| Compound | Symmetry | System | Method | Remark | Result |
|---|---|---|---|---|---|
| amorphous Si32Mg27La23Al18 oxide | - | - | ML-DFT-r2SCAN | a learned potential made the glass | estimated energy gap including band tails 4.31 eV |
| Ga7AlSb8 | F-43m | - | ML-r2SCAN+rVV10 | - | E_f -0.19 eV per atom |
| LaMnN3 | C2/m | - | ML-DFT-r2SCAN | - | electron effective mass 1.96 mₑ |
| Ac4HgGeTe8 | C2/m | - | ML-vdW-DF-cx | - | E_f -1.15 eV per atom |
| InSe | P63/mmc | interstitial Br atom (Br_i) | an ML model of the study of a defect (r2SCAN+rVV10, against HSE06's band edges) | further charges may be stable | defect formation energy at mid-gap under the most favorable growth conditions 1.36 eV |
| Ca3In(BO3)3 | R-3 | - | ML-DFT-r2SCAN | - | effective mass (holes) 9.8 mₑ |
| AsOCl | P212121 | - | ML-DFT-r2SCAN | - | high-frequency dielectric constant ε∞ (r2SCAN) 3.50 |
| trinickel boride on zinc sulfide (001) | - | - | ML-r2SCAN with HSE06 band edges | this method failed a lab check | φBn 1.32 eV |
| AlVO4 | Cmcm | (011) surface | an ML model of the study of adsorption in HSE06 (starting from r2SCAN's structures) | - | adsorption energy E_ads of H at the HSE06 level -0.30 eV |
| Rb4MgZrSi2Se9 | Cm | - | ML-DFT-r2SCAN | - | high-frequency dielectric constant ε∞ (r2SCAN) 4.60 |
| a-SiKAlON (33.6 at.% Si, 7.4 at.% K, 2.6 at.% Al, 19.7 at.% O and 36.7 at.% N) | - | - | ML-r2SCAN with HSE06's shift | a learned potential made the glass; this method failed a lab check | estimated optical band gap (Tauc) 4.68 eV |
| a-Ag-Se-S-Te (33 at.% Se, 19 at.% S and 6 at.% Te, balance Ag) | - | - | ML-r2SCAN+rVV10 | a learned potential made the glass | ΔEf 0.00 eV per atom |
| Ba15In6B9Sb5Se45 | P21 | - | ML-DFT-HSE06 | - | high-frequency dielectric constant 6.20 |
| FrK3S2 | Pmc21 | (110) surface | ML-DFT-r2SCAN | - | ionization potential (IP) 2.79 eV |
| MnRh3Se6 | P321 | - | ML-r2SCAN+rVV10 | - | E_f -0.55 eV per atom |
| NaBaAgSiO4 | P-42c | - | ML-DFT-HSE06 | - | estimated band-gap energy 3.23 eV |